Machine-learning estimates, not calculations

formula & theory & remark & work of separation [J/m²] \\
\hline
P4/mcc NbTe$_{4}$ (110)/I$\bar{4}$2d AgInSe$_{2}$ (101) interface & ML-estimated r2SCAN+rVV10 & this method failed a lab check: work of separation & 0.31 \\
film of Co (0001) on K2NiF4-type Sr$_{2}$TiO$_{4}$ (001) & ML-estimated r2SCAN+rVV10 & this method failed a lab check: a work of adhesion's change between two substrates & 1.06 \\
P-6m2 MoP(10-11) on P63/mmc Tc(0001) & ML-estimated r2SCAN+rVV10 & - & 4.44 \\
Fm$\bar{3}$m CaO (100)/Pa$\bar{3}$ FeS$_{2}$ (100) interface & ML-estimated r2SCAN+rVV10 & - & 0.56 \\
F$\bar{4}$3m InP (110)/Pbam Pb$_{3}$O$_{4}$ (100) interface & ML-estimated r2SCAN+rVV10 & - & 1.43 \\
C2/m As$_{2}$Te$_{3}$ (100)/R3m InSe (0001) interface & ML-estimated r2SCAN+rVV10 & - & 0.17 \\
Cmce KO(110) on P213 RuSi(110) & ML-estimated r2SCAN+rVV10 & - & 1.47 \\
P6$_{3}$/mmc Zr (0001)/Fm$\bar{3}$m CaF$_{2}$ (111) interface & ML-estimated r2SCAN+rVV10 & this method failed a lab check: work of separation & 0.67 \\
P4/mbm Mo3B2(201) on P63/mmc Co(0001) & ML-estimated r2SCAN+rVV10 & - & 4.74 \\
P2$_{1}$/m MoTe$_{2}$ (001)/P$\bar{1}$ Fe$_{3}$Al$_{2}$Si$_{3}$ (001) interface & ML-estimated r2SCAN+rVV10 & this method failed a lab check: work of separation & 1.18 \\
Pm-3m LaPb3(100) on Pm-3m LaSn3(111) & ML-estimated r2SCAN+rVV10 & - & 1.36 \\
Cmcm ScGe(001) on P2/c InNbO4(010) & ML-estimated r2SCAN+rVV10 & this method failed a lab check: work of separation & 2.25 \\